Machine-learning estimates, not calculations

[ML-estimated hybrid DFT (HSE06)] baddeleyite-type HfO2, (Hf_i + H_i) complex: binding energy (positive if they attract) (H_i(-1) + Hf_i(+1) → H_i–Hf_i(0)) = 1.16 eV
[ML-predicted hybrid DFT (HSE06)] 3C-SiC in F-43m, B on Si's site next to interstitial vanadium (V, which isn't a vacancy): binding energy (positive if they attract) (B_Si(-1) + vanadium_i(+2) → B_Si–vanadium_i(+1)) = 2.44 eV